# A fitted model's guesses for known or invented materials (not first-principles results)

| formula | symmetry | case | functional | remark | result |
|---|---|---|---|---|---|
| CaPd2Sb | I4/mmm | (213) surface | ML-DFT (r2SCAN) | - | surface formation energy 0.65 J/m2 |
| amorphous Mo94B6 | - | - | ML-DFT (r2SCAN) | a learned potential made the glass; the modulus is about 15% above a fully relaxed glass's | elastic modulus 177 GPa |
| tetragonal Ta$_4$NiSi | No. 97 | Ta/Ni site exchange, charge: 0 | ML-DFT (r2SCAN) | - | formation energy of a close antisite pair 2.15 eV |
| orthorhombic CuNi$_4$O$_5$ | No. 58 | - | ML-r2SCAN+U and HSE06 | - | high-frequency relative permittivity 5.22 |
| triclinic BaGaAlO$_4$ | No. 1 | - | ML-hybrid DFT (HSE06) | - | high-frequency relative permittivity 2.90 |
| triclinic MgCdAs$_8$ | No. 2 | - | ML-r2SCAN+rVV10 | - | hole mass 0.44 m_0 |
| amorphous 83.7SiO$_2$-16.3La$_2$O$_3$ (mol%) | - | - | ML-DFT (r2SCAN) | a learned potential made the glass | estimated energy gap including band tails 4.53 eV |
| orthorhombic Pd$_2$FeAs$_6$ | No. 29 | - | ML-DFT (r2SCAN) | - | formation enthalpy -0.25 eV/atom |
| hexagonal CaMg$_2$Te$_3$ | No. 194 | - | ML-r2SCAN+rVV10 | without LO-TO splitting | highest-frequency Γ mode without LO–TO splitting 279 cm-1 |
| monoclinic ZnSiO$_3$ | No. 14 | Si self-interstitial | ML-r2SCAN with HSE06 band edges | further charges may be stable | (1-/0) level relative to the valence band maximum 4.68 eV |
| amorphous In$_{12}$B$_{10}$Ge$_3$Se$_{75}$ | - | - | ML-r2SCAN with HSE06's shift | a learned potential made the glass; this method failed a lab check | estimated Tauc band gap 1.51 eV |
| tetragonal Sr$_8$Sb$_4$OF$_2$ | No. 139 | - | ML-hybrid DFT (HSE06) | - | high-frequency relative permittivity 6.60 |
| amorphous Ba51H24C25 at 2.310 g/cm³ | - | - | ML-DFT (r2SCAN) | a learned potential made the glass | static dielectric constant ε$_0$ 15.1 |
| rhombohedral SrZnCr$_2$O$_8$ | No. 148 | neutral vacancy on the O sublattice, oxygen-rich environment | ML-DFT (r2SCAN) | - | formation energy 3.24 eV |
| monoclinic Ba$_3$(PO$_4$)$_2$ | No. 14 | Ba antisite on the P site | ML-r2SCAN with HSE06 band edges | further charges may be stable | (1-/0) level relative to the valence band maximum 2.19 eV |
| amorphous Sb$_{27}$Se$_{47}$Te$_{26}$ | - | - | ML-r2SCAN+D3 | a learned potential made the glass | formation energy -0.06 eV/atom |